These calculated values have been blurred a little, so none is exact.

Note that the approximate r2SCAN+rVV10 with HSE06 band edges valence offset (film less substrate) for cubic ScF$_{3}$ (110) on orthorhombic Bi$_{2}$TeO$_{5}$ (100) is about -3.69 eV.
Turning to R-3m NaHoS2(10-14) on Fd-3m Si(100) (remark: 4f levels left out), the approximate r2SCAN+rVV10 with HSE06 band edges valence offset (film less substrate) amounts to about -1.0 eV.
For the valence offset (film less substrate) of cubic LaN (100) on tetragonal AlInAs$_{2}$ (001) [zincblende (100)], approximate r2SCAN+rVV10 with HSE06 band edges yields about -0.4 eV.
Q: What is the approximate r2SCAN+rVV10 with HSE06 band edges valence offset (film less substrate) for rhombohedral KLaO$_{2}$ (0001) on rhombohedral Sb$_{2}$TeSe$_{2}$ (0001)? A: about 0.26 eV.
Entry for tetragonal Bi$_{2}$OS$_{2}$ (001) on rhombohedral RbHoSe$_{2}$ (11$\bar{2}$0) (remark: 4f levels left out): approximate r2SCAN+rVV10 with HSE06 band edges valence offset (film less substrate) = -0.43 eV.
